Note: every value here is a machine-learned estimate of the named method's result; none was calculated or measured. Some random noise has been added.

The ML-estimated hybrid DFT (HSE06) binding energy E$_{b}$ for neutral pair from neutral constituents (energy released on pairing) for the Fe$_{i}$–Ni$_{i}$ pair in wurtzite gallium mononitride (P6$_{3}$mc, hexagonal) is 2.62 eV.
The segregation energy (negative when the best interface site is more stable than a site inside the semiconductor) obtained with ML-estimated DFT (r2SCAN) for the NbAu2/Si(111) heterointerface hosting interstitial Ru (remark: an idealized interface) is -1.1 eV.
The ML-estimated r²SCAN+rVV10 work of separation (relaxed, with the impurity staying on whichever surface gives the lower energy) for Nb(110) on YF3(010) (β-YF3 type) with N at a coverage of 0.42 ML trapped beneath the film (remark: this method failed a lab check: a work of adhesion's change between two substrates) is 0.7 J m-2.
The relaxed interfacial work of separation obtained with ML-estimated r²SCAN+rVV10 for a film of Ga(010) on Sr-terminated SrVO3(001) (cubic perovskite type) with 2.7e14 Cl atoms per square centimetre at the interface (remark: this method has passed no lab check, and failed one on pairs that react) is about 0.85 J m-2.
Checked the ML-estimated r²SCAN+rVV10 work of separation (relaxed separated slabs minus the joined interface, per unit area, with the impurity on its preferred side) for the Rh(001)/HfO2(001) (tetragonal zirconia structure) interface after the addition of F at an areal density of 12.6 nm^-2 (remark: this method failed a lab check: a work of adhesion's change between two substrates) and got 0.9 J m-2.
The binding energy of the complex for neutral defects (> 0 is attractive) for Au at an interstitial site next to Na at an interstitial site in hafnon (hafnium(IV) silicate), according to ML-estimated hybrid DFT (HSE06), is 3.8 eV.
System: a vacant site bordered by one Sb in substitutional positions in diamond-cubic Ge (Fd-3m) with interstitial Cr attached; functional: ML-estimated hybrid DFT (HSE06); attachment energy (one extra neutral interstitial joining a neutral cluster, positive if bound): 3.14 eV.
We report the ML-estimated hybrid DFT (HSE06) association energy (positive if bound) for neutral defects for a Cu atom occupying a Ti lattice site neighboring a Ge atom occupying a Ti lattice site (CuTi–GeTi) in rutile titanium(IV) oxide as about 0.4 eV.
[ML-estimated hybrid DFT (HSE06)] The Eb for neutral pair from neutral constituents (positive means attraction) for Co_i-Pd_i in cubic GaAs is about 0.48 eV.
Based on ML-estimated hybrid DFT (HSE06), the E_bind for neutral pair from neutral constituents (energy released on pairing) for the niobium–indium complex (Nbᵢ–In_{Ti}) in anatase (titania) is estimated at 3.7 eV.
The ML-estimated DFT (r2SCAN) value of the segregation energy for S occupying one Si site at the interface that Si(001) forms with Pt3In (remark: an idealized interface) is -1.8 eV.
This section concerns Mn at an interstitial site where Ti3Cu4 (relaxed from COD 1525233) meets SiGe(001) (remark: an idealized interface), whose dopant segregation energy (positive if the dopant prefers the semiconductor interior to every interface site) in ML-estimated DFT (r2SCAN) is -2.7 eV.
